Rough figures, taken from calculations and perturbed at random

approximate HSE06 predicts that Ta substituting for Hf in o-HfO2 (space group Pca21) has a +1/0 ionization level above the VBM of 4.48 eV.